{"compound": "Y6SnAs2S3", "space_group": "C2/m", "method": "ML-DFT-r2SCAN", "D(EF) [per eV per atom]": 0.287}
{"compound": "tetragonal Pt2RhAg", "space_group": "P4/mmm", "method": "ML-DFT-r2SCAN", "D(EF) [per eV per atom]": 0.78}
{"compound": "tetragonal ordered Ba2In0.5Ga0.5", "space_group": "P4bm", "method": "ML-DFT-r2SCAN", "D(EF) [per eV per atom]": 0.555}
{"compound": "YSb4S6", "space_group": "Cmcm", "method": "ML-r2SCAN+rVV10", "D(EF) [per eV per atom]": 0.183}
{"compound": "tetragonal YMnCoC2", "space_group": "I-4m2", "method": "ML-DFT-r2SCAN", "D(EF) [per eV per atom]": 0.417}
{"compound": "tetragonal Zn4Pt15In", "space_group": "P4/mmm", "method": "ML-DFT-r2SCAN", "D(EF) [per eV per atom]": 0.86}
{"compound": "trigonal BiSb2Se3", "space_group": "P-3m1", "method": "ML-r2SCAN+rVV10", "D(EF) [per eV per atom]": 0.0278}
{"compound": "monoclinic Sr2SbO2S2", "space_group": "C2/m", "method": "ML-r2SCAN+rVV10", "D(EF) [per eV per atom]": 0.181}
{"compound": "orthorhombic CaYGe2Ga4", "space_group": "Amm2", "method": "ML-DFT-r2SCAN", "D(EF) [per eV per atom]": 0.277}
{"compound": "monoclinic Ba2LaIrBi", "space_group": "P2", "method": "ML-r2SCAN+rVV10", "D(EF) [per eV per atom]": 0.543}
{"compound": "orthorhombic YHf5Ru6", "space_group": "Cmmm", "method": "ML-DFT-r2SCAN", "D(EF) [per eV per atom]": 0.199}
{"compound": "hexagonal Zr9Sb2N5O3", "space_group": "P-62m", "method": "ML-DFT-r2SCAN", "D(EF) [per eV per atom]": 0.357}
{"compound": "LiTiVC14S4", "space_group": "P1", "method": "ML-DFT-r2SCAN", "D(EF) [per eV per atom]": 0.090}
{"compound": "Pt8InZn2", "space_group": "C2/m", "method": "ML-DFT-r2SCAN", "D(EF) [per eV per atom]": 0.704}
{"compound": "orthorhombic Pd3Pt2Ga", "space_group": "Pmma", "method": "ML-DFT-r2SCAN", "D(EF) [per eV per atom]": 0.82}
{"compound": "trigonal CaGe5", "space_group": "P312", "method": "ML-DFT-r2SCAN", "D(EF) [per eV per atom]": 0.092}